Within ML-DFT (PBEsol), Y2Rh5B4 (space group Fmmm) is found to have an estimated band gap of 0.0 eV.
Within ML-DFT (r2SCAN), AlCd₂NaO₄ (space group P1̄) is found to have a hole mass of 3 m_e.
Within ML-RPBE, the (11-21) surface of MgAl5 (space group P6/mmm) is found to have an adsorption energy of OH by RPBE of -1.1 eV.
Ga₃LaO₇Sr (space group Cmm2) was studied in ML-r2SCAN, quasi-harmonic to first order, where its mean linear thermal expansion at 300 K by r2SCAN equals 8 10⁻⁶/K.
Ba2SrO3 (space group P-3m1) was studied in ML-r2SCAN and HSE06, where its electronic permittivity equals 3.6.
Within ML-HSE06 with spin-orbit coupling, OPoTe (space group P2₁/m) is found to have an estimated band gap of 0.3 eV.
Ba₇Nb₄O₂₀W (space group C2/m) was studied in ML-DFT (r2SCAN), where its electronic permittivity by r2SCAN equals 4.6.
Sn4Os3O14 (space group Pnnm) was studied in ML-DFT (r2SCAN) (remark: without LO-TO splitting), where its highest zone-center phonon equals 788 cm⁻¹.
a Sn(100) coating on Mo₂C(110) (ζ-Fe2N type) was studied in ML-r2SCAN+rVV10 (remark: this method failed a lab check), where its work of separation equals 2.8 J/m².
Within ML-r2SCAN with HSE06 band edges, Nb on Hf's site in Hf3N4 (space group I-43d) (remark: further charges may be stable) is found to have a transition level above valence band (0/-1) of 2.0 eV.
Within ML-r2SCAN+U, CdTaSiO5 (space group P1) is found to have an electron effective mass of 1.6 electron masses.
Within ML-DFT (r2SCAN), the (111) C₂₇NdTa₂₆ surface (space group Fm3̄m) is found to have a work function of 3.4 eV.